formula & space group & method & maximum phonon wavenumber [cm⁻¹] \\
\hline
Mn(C4H4N2)2(SeCN)2 & C2/m & ML-r2SCAN+rVV10 & 3254 \\
Er3MnIn4GaSe6S7 & P6_3 & ML-r2SCAN & 351 \\
Ba5Ta24SiO66 & P1 & ML-r2SCAN & 992 \\
Y2Sc4TeO12 & P-1 & ML-r2SCAN & 771 \\
Mo2Bi4O7(AsO4)4 & P-1 & ML-r2SCAN+U & 1014 \\
NiBeS4 & P2_1/c & ML-r2SCAN & 635 \\
CuSe2S5 & C2/c & ML-r2SCAN+rVV10 & 445 \\
Li3TaO4 & P2/c & ML-r2SCAN & 826 \\
Sr(C4H4N2)2(SeCN)2 & C2/m & ML-r2SCAN+rVV10 & 3317 \\
Sr2Cu & R3m & ML-r2SCAN+rVV10 & 160 \\
BaSr2CrO5 & I4/mcm & ML-r2SCAN+U & 828 \\
Li3SbTe3 & R3c & ML-r2SCAN & 333 \\
Zr2AsPN6 & P2_1/m & ML-r2SCAN & 1145 \\
Dy7TiTl14Mo5Au7 & P2/m & ML-r2SCAN & 220 \\
Cu4Ga & P2_13 & ML-r2SCAN & 264 \\
NaCrP2S6 & Fdd2 & ML-r2SCAN+rVV10 & 630 \\